According to ML-HSEsol, CaBr2Cl4 [Imma, #74] has a static dielectric constant ε0 of 10.8.